- Zn-Cr-Ir-Ga compound ZnCrIr4Ga2 [P4/mmm]: ML-DFT (r2SCAN) average sound velocity 2.98 km s⁻¹
- Mn3Ga6Cu2Ni8Pt8 [P21/m]: ML-DFT (r2SCAN) average sound velocity 2.55 km s⁻¹
- TiV3Ag2As2O14 [Pnnm]: ML-DFT (r2SCAN) average sound velocity 3.19 km s⁻¹
- KPr2C2N4F3 [C2/c]: ML-DFT (r2SCAN) average sound velocity 3.11 km s⁻¹
- Ni6GaTe2 (nickel gallium telluride) [P3m1]: ML-DFT (r2SCAN) average sound velocity 2.29 km s⁻¹
- CuPtIn [P-62m]: ML-DFT (r2SCAN) average sound velocity 1.80 km s⁻¹
- Zr2InB2 [Cmmm]: ML-DFT (r2SCAN) average sound velocity 4.03 km s⁻¹
- Hf3TiCoN3 (hafnium titanium cobalt nitride) [I4/mmm]: ML-DFT (r2SCAN) average sound velocity 4.08 km s⁻¹